These calculated values have been blurred a little, so none is exact

HfO2 in P21/c, migration of interstitial Mg, monoclinic, charge +2 | approximate r2SCAN | migration barrier (within the (-1 0 2) plane): 2.59 eV